Machine-learning estimates, not calculations

[surrogate HSE06] θ-Al2O3 (C2/m), nearest-neighbor pair of a Li_i interstitial and Si on the O site: binding energy (positive if they attract) (Si_O(+2) + Li_i(+1) → Si_O–Li_i(+3)) = -0.49 eV
[ML-predicted HSE06] 4H-SiC (P63mc), magnesium at a silicon site paired with silicon in place of one carbon atom: complex binding energy for total charge 0 = 1.42 eV
[ML-estimated HSE06] polar orthorhombic HfO2 (Pca21), silver at a hafnium site next to substitutional strontium on the hafnium sublattice: complex binding energy with E_F at mid-gap = -0.69 eV
[ML-estimated HSE06] Hf0.5Zr0.5O2 in hafnia's polar orthorhombic form, with Hf and Zr in alternate (001) planes, nearest-neighbor pair of interstitial K and a S atom occupying an O site (remark: shallow levels aren't counted): E(+7/+5) − E_VBM = 0.86 eV
[ML-HSE06] α-quartz SiO2, Ag on Si's site next to As on Si's site (remark: shallow levels aren't counted): -1/-2 ionization level above the VBM = 3.41 eV
[ML-estimated r2SCAN] GaN (P63mc), Mo_int in the +4 charge state, wurtzite: migration barrier = 1.7 eV
[estimated HSE06] wurtzite AlN, La occupying one Al site directly beside the Mn_i defect: fixed-charge binding energy for La_Al(0) + Mn_i(+2) → La_Al–Mn_i(+2) = 0.43 eV
[estimated HSE06] β-Si3N4, Hf_Si-S_N complex: neutral complex dissociation energy = 0.91 eV
[estimated r2SCAN] bcc W, W-site Br with an adjacent W vacancy: rate-limiting migration barrier = 1.89 eV
[surrogate HSE06] rhombohedral YOF, Ba interstitial in charge state +2: migration enthalpy = 2.05 eV
[estimated HSE06] bulk 2H-MoS2, Mn_Mo-Se_S pair (remark: shallow levels aren't counted): ε(0/-1) − E_V = 0.88 eV
[surrogate HSE06] β-Ga2O3, lithium on the gallium site beside a lanthanum atom occupying a gallium site: binding energy of the pair in charge state -1 = 0.62 eV